Estimates, from a fitted model

Table. ML-estimated bandgap [electron volts].
Ba4Zr3S9F2, 1.92
Ca3Nb2Ga4Bi2S17, 1.85
Al4H10C8O13, 5.09
FeSeBr, 1.42
Zn0.9Fe0.1S, 3.02
In0.96Tl0.04S (Pnnm), 1.83
Cs2Zn3S4 (P2/c), 3.91
Al1.73Ga0.27O3, 8.05
LiPSI2, 2.11
S2.48Te12.52In8 (C2/c), 1.09
Cu1.93Zn0.392Cd0.588Si1.03Se4, 2.00
InAs0.75Sb0.25, 0.20
La2ErClO4, 5.13
Eu0.19Cd0.81Se, 2.00
Mn2Sn0.05Ge0.95S4, 2.29
Cs2Hg9Te6WBr12, 2.26